Output of a DFT surrogate for possibly hypothetical materials.

Calculations on BaCa2Cu6Ge4 (Cm, monoclinic) with ML-DFT-r2SCAN yield a ħω_p of 3.3 eV.

With ML-DFT-r2SCAN, we obtain for Y5CuGa4 (P4/mmm, tetragonal) a ħω_p of 3.3 eV.

Calculations on Ir3CoAl3Ge2 (Pbcm, orthorhombic) with ML-DFT-r2SCAN yield a ħω_p of 3.6 eV.

Calculations on Sr2Ni4GaGe3 (P-4m2, tetragonal) with ML-DFT-r2SCAN yield a ħω_p of 4.4 eV.

With ML-r2SCAN+rVV10, we obtain for Ni2MnSe6 (C2/m, monoclinic) a ħω_p of 2.4 eV.

With ML-DFT-r2SCAN, we obtain for Nb4Rh5Ir (P-1) a ħω_p of 3.7 eV.

With ML-DFT-r2SCAN, we obtain for Th3Pd2Si4 (Pmma) a ħω_p of 2.4 eV.

With ML-DFT-r2SCAN, we obtain for Sm5Cu4As4N2Cl2O2 (P1) a ħω_p of 2.1 eV.